Estimates, from a fitted model

Columns: ML-estimated lattice constant c [nm]; ML-estimated bulk modulus [GPa]
H₄Na₂Rh (#139): 0.839 24
LaNiCdAs2 (P-3m1): 0.855 74
La0.95Pr0.05OPd2 (P63/mmc): 1.165 110
AlCoSc (#194): 0.577 110
EuKO₉Se₂ (#152): 1.096 37
Co₃Rh (#194): 0.539 200
AgBi₂Ce (#129): 1.010 61
H₈O₆Sn (#148): 0.963 35
MoO₈RbS₂ (#194): 1.236 24
DyAl1.44Ga2.56 (I4/mmm): 0.888 76
HoCo2Ni2 (I4/mmm): 0.988 130
Li3PrV2O8 (P-3m1): 0.652 72
B₂GaInO₆ (#148): 1.554 170
(NH4)2WBr6 (I41/amd): 1.043 14
BaMo₆O₈ (#148): 1.337 130
Sm2PdSi2 (P-3m1): 0.647 90
Tm2O2Te (P-3m1): 1.019 90
Cl₄I₄Nb₃ (#164): 1.448 23
GeInS₄Sb (#166): 1.689 29
Rh₀.₃₆₆Pd₀.₈₅₄Te₂ (#164): 0.709 67
LaZn0.6Sn0.3Sb1.7 (P4/nmm): 0.999 60
Ni₂S₂Sb (#194): 1.316 66
Y₂Fe₁₆.₉₆Ni₀.₀₄ (#166): 1.274 120
NaInS₀.₇₈Se₁.₂₂ (#166): 2.578 45
CoGd₂MgO₆ (#148): 1.149 160
ErPdO (P-62m): 0.510 150
Ba₃I₆N₈O₆ (#147): 0.808 20
Ba₂.₄₁Sr₀.₅₉V₂O₈ (#166): 2.034 71
RbHo2 (P63/mmc): 1.288 15